Surrogate-model predictions

formula & space group & system & functional & remark & result \\
\hline
BN & F-43m & Mo on B's site next to Sr on B's site & estimated HSE06 hybrid DFT & - & binding energy E$_b$ (Fermi energy at the valence band edge, positive = bound) -0.04 eV \\
SiGe & F-43m & Ni migration by the interstitial mechanism, ordered zinc-blende, charge +1 & ML-predicted r2SCAN meta-GGA & - & migration barrier 0.31 eV \\
alpha-quartz SiO$_2$ & P3$_2$21 & complex of a B substitutional on Si and a Si vacancy defect (BSi–VSi) & estimated HSE06 hybrid DFT & shallow levels aren't counted & ε(0/−1) − E$_v$ 2.63 eV \\
monoclinic ZrO$_2$ & - & complex of a Ga substitutional on Zr and a Se substitutional on O (GaZr–SeO) & ML-estimated HSE06 hybrid DFT & shallow levels aren't counted & E$_c$ − ε(+5/+3) 4.63 eV \\
baddeleyite-type HfO$_2$ & - & complex of a Be substitutional on Hf and a Si substitutional on Hf (BeHf–SiHf) & surrogate HSE06 hybrid DFT & - & binding energy E$_b$ (($\mathrm{Be_{Hf}}$–$\mathrm{Si_{Hf}}$)$^{••}$ formed from $\mathrm{Be_{Hf}}^{•}$ + $\mathrm{Si_{Hf}}^{•}$, positive = bound) 1.02 eV \\
LaAlO3 & R-3c & Fe migration by the interstitial mechanism, rhombohedral, charge +2 & estimated r2SCAN meta-GGA & - & migration barrier 2.14 eV \\
α-Al2O3 & R-3c & Cd on Al's site next to Sn on Al's site & ML-estimated HSE06 hybrid DFT & - & binding energy E$_b$ (neutral defects, positive = bound) 5.52 eV \\
Si & - & complex of an interstitial Li atom and an interstitial N atom ($\mathrm{Li_{i}}$–$\mathrm{N_{i}}$) & ML-estimated HSE06 hybrid DFT & - & binding energy E$_b$ (neutral defects, positive = bound) 1.66 eV \\